Approximate values: calculated results with some random noise added.

For substitutional Tl on Ge or Si sites at the Si0.5Ge0.5/Ge(001) interface (1.55×10¹⁴/cm²) (remark: the alloy is an ordered stand-in), approximate DFT-r2SCAN gives the partitioning energy (bulk Si0.5Ge0.5 minus bulk Ge) as about 0.1 eV.
For vacancy-mediated N diffusion on the C sublattice in 3C-SiC (charge state +2, unpaired electrons: 1), approximate DFT-HSE06 gives the 3D migration energy barrier E_m as 4.2 eV.
In approximate DFT-HSE06, the association energy for (Ga(Al)-Y(Al))^{×} from Ga(Al)^{×} + Y(Al)^{×} (positive means attraction) associated with a pair made of a Ga-on-Al substitution and an Y-on-Al substitution in 2H-AlN is about -0.1 eV.
Modelling a substitutional Mn impurity (Al or Ga site) at the Al0.5Ga0.5As/GaAs(001) interface (1.56×10¹⁴/cm²) with approximate DFT-r2SCAN, one finds that the impurity segregation energy (interface minus bulk GaAs) is about 0.0 eV.
Within the approximate DFT-r2SCAN approximation, the lowest site segregation energy ΔE_seg for Pd alloyed with S (T = 700 K) takes the value about -1.41 eV.
Turning to a pair made of a Nb-on-Ti substitution and an Y-on-Ti substitution in anatase (TiO2), the approximate DFT-HSE06 association energy for neutral pair from neutral constituents (positive means attraction) amounts to 2.63 eV.
The approximate HSE06 + SOC data give the energy of segregation from the bulk for Sb-doped a-Co0.50Si0.50/Si contact sample 1 (dopant on Si site 2, layer 2, coordination: 1 Co + 4 Si) as -0.58 eV.
Within the approximate r²SCAN+rVV10 approximation, the work of separation W_sep for the Tl(0001)–LiF(001) (rock salt structure) interface (remark: this method failed a lab check: a work of adhesion's change between two substrates) takes the value about 0.52 J m-2.
With the approximate r²SCAN+rVV10 functional, the work of separation W_sep for Ag(111) on W-ended W2B(001) (CuAl2 structure) works out to about 2.7 J m-2.
The approximate r²SCAN+rVV10 with HSE06 band edges CBM of the film relative to the substrate for C2/m Al2O3(100) on P42/mnm GeO2(100) is about 3.70 eV.
Approximate DFT-r2SCAN grain boundary segregation free energy for Ru alloyed with Re (T = 800 K): -0.3 eV.
The entry for a pair made of a B-on-C substitution and a B-on-Si substitution in β-SiC records the approximate DFT-HSE06 association energy for neutral pair from neutral constituents (positive means attraction) as about 2.24 eV.
For wide model 6 of the a-Ti0.50(Si,Ge)0.50/Si0.5Ge0.5 interface with As_Ge in plane 4 (site 6, first shell of 2 Ge and 2 Si), we find the approximate r²SCAN (VASP, unrelaxed, cells: 2) energy of segregation from the bulk to be -0.66 eV.
